Estimated by a model fitted to DFT

Calculations on the Co₂FeAl(110)/LuPO₄(100) interface with ML-estimated r2SCAN+rVV10 (remark: this method failed a lab check: work of separation) yield a work of separation of 0.95 J/m².
With ML-estimated r2SCAN+rVV10, we obtain for Cmcm Zr3AlN(001) on P-3m1 MgI2(01-11) (remark: this method failed a lab check: work of separation) a work of separation of 0.94 J/m².
Calculations on the YPt₃(110)/HfTe₂(0001) interface with ML-estimated r2SCAN+rVV10 yield a work of separation of 1.53 J/m².
Calculations on a film of CuPd(110) on orthorhombic perovskite-type NaTaO₃(010) with ML-estimated r2SCAN+rVV10 (remark: this method failed a lab check: a work of adhesion's change between two substrates) yield a work of separation of 0.73 J/m².
With ML-estimated r2SCAN+rVV10, we obtain for Fm-3m Ir(111) on Fd-3m YPt2(111) a work of separation of 4.37 J/m².
Calculations on the NbB₂(112̄0)/SmRh(100) interface with ML-estimated r2SCAN+rVV10 yield a work of separation of 4.34 J/m².
With ML-estimated r2SCAN+rVV10, we obtain for the Ga₂AsP(100) [zincblende (110)]/RbAu(110) interface a work of separation of 0.79 J/m².
With ML-estimated r2SCAN+rVV10, we obtain for Fm-3m SnTe(110) on I-42d CuGaSe2(110) a work of separation of 0.38 J/m².
Calculations on Cd(0001) on LaScO3(010) (orthorhombic perovskite structure) with ML-estimated r2SCAN+rVV10 (remark: this method failed a lab check: a work of adhesion's change between two substrates) yield a work of separation of 1.11 J/m².
Calculations on the YMg(100)/ScAl₃(100) interface with ML-estimated r2SCAN+rVV10 yield a work of separation of 2.47 J/m².
With ML-estimated r2SCAN+rVV10, we obtain for a film of Mg(0001) on TaN-ended TaN(0001) (ε-TaN type) (remark: this method has passed no lab check, and failed one on pairs that react) a work of separation of 2.8 J/m².
Calculations on Pm-3m HoTl(100) on Fm-3m LaMg3(111) with ML-estimated r2SCAN+rVV10 yield a work of separation of 2.13 J/m².
Calculations on Fm-3m NiSi2(111) on P63/mmc NbSe2(0001) with ML-estimated r2SCAN+rVV10 yield a work of separation of 0.79 J/m².
Calculations on the TiGa₃(101)/AlSb(110) interface with ML-estimated r2SCAN+rVV10 (remark: this method failed a lab check: work of separation) yield a work of separation of 1.53 J/m².
With ML-estimated r2SCAN+rVV10, we obtain for a film of Cu₃Au(111) on Ti-ended Mn5Si3-type Ti₅Si₃(101̄1) (remark: this method has passed no lab check, and failed one on pairs that react) a work of separation of 3.3 J/m².
Calculations on the Tc(101̄1)/MgB₄(001) interface with ML-estimated r2SCAN+rVV10 (remark: this method failed a lab check: work of separation) yield a work of separation of 4.41 J/m².
With ML-estimated r2SCAN+rVV10, we obtain for the MoP(101̄0)/BaAgP(101̄0) interface (remark: this method failed a lab check: work of separation) a work of separation of 1.1 J/m².
With ML-estimated r2SCAN+rVV10, we obtain for P4/mmm TaRu(110) on P212121 KAs(001) (remark: this method failed a lab check: work of separation) a work of separation of 0.74 J/m².
With ML-estimated r2SCAN+rVV10, we obtain for Pm-3m VIr3(111) on Pmmn Cu3Sn(100) a work of separation of 4.07 J/m².
Calculations on Fm-3m HfC(100) on I41md TaP(101) with ML-estimated r2SCAN+rVV10 yield a work of separation of 2.29 J/m².
With ML-estimated r2SCAN+rVV10, we obtain for Re(0001) on ScB2(10−11) (aluminium diboride structure) (remark: this method has passed no lab check, and failed one on pairs that react) a work of separation of 3.89 J/m².
Calculations on Fm-3m ThN(100) on I-42d SiO2(001) with ML-estimated r2SCAN+rVV10 (remark: this method failed a lab check: work of separation) yield a work of separation of 2.23 J/m².
Calculations on Cmcm HfTe5(010) on Im-3m Nb(111) with ML-estimated r2SCAN+rVV10 yield a work of separation of 2.11 J/m².
Calculations on the YSi(001)/HfW₂(110) interface with ML-estimated r2SCAN+rVV10 yield a work of separation of 3.29 J/m².
With ML-estimated r2SCAN+rVV10, we obtain for the In(001)/Na(100) interface a work of separation of 0.94 J/m².
Calculations on R-3m Y2C(0001) on Pm-3m HoRh(111) with ML-estimated r2SCAN+rVV10 yield a work of separation of 2.61 J/m².
Calculations on Pnma Ir3Si4(100) on P4/mmm PdHg(110) with ML-estimated r2SCAN+rVV10 yield a work of separation of 2.28 J/m².
Calculations on the Ge₄As₂Te₇(0001)/rhombohedral GeTe(112̄0) interface with ML-estimated r2SCAN+rVV10 yield a work of separation of 0.32 J/m².
Calculations on a film of TiN(001) on wurtzite-type GaN(112̄0) with ML-estimated r2SCAN+rVV10 (remark: this method failed its lab check) yield a work of separation of 1.19 J/m².
With ML-estimated r2SCAN+rVV10, we obtain for I-42d ZnSnP2(100) on I4/mmm Sr2ZnN2(001) a work of separation of 0.89 J/m².
Calculations on the hexagonal Co(0001)/Nb₃Pt(111) interface with ML-estimated r2SCAN+rVV10 yield a work of separation of 4.01 J/m².
With ML-estimated r2SCAN+rVV10, we obtain for the PtCoO₂(011̄2)/CrSi₂(101̄0) interface (remark: this method failed a lab check: work of separation) a work of separation of 2.85 J/m².